Estimates for ideal, clean interfaces

Within estimated r2SCAN+rVV10, a film of Li(110) on B-terminated MgB2(10−14) (remark: this method has passed no lab check, and failed one on pairs that react) is found to have an interface separation energy of 1.96 J/m2.
Ca(111) on KMgF3(110) (cubic perovskite structure) was studied in estimated r2SCAN+rVV10 (remark: this method failed a lab check: a work of adhesion's change between two substrates), where its interface separation energy equals 0.63 J/m2.
Within estimated r2SCAN+rVV10, Mo5Ge3(100)/Ta2Si(101) is found to have a work of separation per unit area of 3.25 J/m2.
CaAg(111)/TaS2(0001) was studied in estimated r2SCAN+rVV10, where its work of separation per unit area equals 2.13 J/m2.
V3B2(100)/ZnPdF6(01-12) was studied in estimated r2SCAN+rVV10 (remark: this method failed a lab check: work of separation), where its work of separation per unit area equals 5.21 J/m2.
SrPd2(100)/MoSe2(0001) was studied in estimated r2SCAN+rVV10 (remark: this method failed a lab check: work of separation), where its work of separation per unit area equals 1.08 J/m2.
Within estimated r2SCAN+rVV10, HoMg(100)/Ti(0001) is found to have a work of separation per unit area of 2.91 J/m2.
Co2MnGa(110)/ZrB2(0001) was studied in estimated r2SCAN+rVV10, where its work of separation per unit area equals 4.81 J/m2.
R-3m Bi(0001) on Pm-3m TlBr(100) was studied in estimated r2SCAN+rVV10 (remark: this method failed a lab check: work of separation), where its work of separation per unit area equals 0.27 J/m2.
Se(10-10)/Ge2Sb2Te5(0001) was studied in estimated r2SCAN+rVV10, where its work of separation per unit area equals 0.25 J/m2.
Within estimated r2SCAN+rVV10, Y2BiO2(001)/Fe(100) is found to have a work of separation per unit area of 2.16 J/m2.
Within estimated r2SCAN+rVV10, IrGe(101)/CaAgP(10-10) (remark: this method failed a lab check: work of separation) is found to have a work of separation per unit area of 2.16 J/m2.
Within estimated r2SCAN+rVV10, ScPt(111)/Ti2C(111) is found to have a work of separation per unit area of 3.8 J/m2.
Within estimated r2SCAN+rVV10, Pm-3m SrHg(100) on Fm-3m CaF2(110) (remark: this method failed a lab check: work of separation) is found to have a work of separation per unit area of 0.59 J/m2.
K(110)/AgTcO4(001) was studied in estimated r2SCAN+rVV10 (remark: this method failed a lab check: work of separation), where its work of separation per unit area equals 1.32 J/m2.
Within estimated r2SCAN+rVV10, bcc W(110)/HfMo2(110) is found to have a work of separation per unit area of 5.43 J/m2.
Within estimated r2SCAN+rVV10, Pm-3m YbIn(110) on Fd-3m La2Zr2O7(110) (remark: this method failed a lab check: work of separation) is found to have a work of separation per unit area of 1.08 J/m2.
a film of Be(0001) on NbO(110) was studied in estimated r2SCAN+rVV10 (remark: this method has passed no lab check, and failed one on pairs that react), where its interface separation energy equals 2.89 J/m2.
a film of AgMg(110) on HfSiO4(101) was studied in estimated r2SCAN+rVV10 (remark: this method failed a lab check: a work of adhesion's change between two substrates), where its interface separation energy equals 1.42 J/m2.
Within estimated r2SCAN+rVV10, Gd2BiO2(101)/HoHg(100) is found to have a work of separation per unit area of 2.41 J/m2.
TiH2(101)/LaH2(111) was studied in estimated r2SCAN+rVV10, where its work of separation per unit area equals 1.25 J/m2.
P4132 Mo3Al2C(100) on R-3c FeBO3(10-14) was studied in estimated r2SCAN+rVV10 (remark: this method failed a lab check: work of separation), where its work of separation per unit area equals 1.96 J/m2.
Within estimated r2SCAN+rVV10, a film of Pt(111) on C-terminated W2C(110) (remark: this method has passed no lab check, and failed one on pairs that react) is found to have an interface separation energy of 3.83 J/m2.
Within estimated r2SCAN+rVV10, Fe2B(101)/CuPN2(110) (remark: this method failed a lab check: work of separation) is found to have a work of separation per unit area of 2.74 J/m2.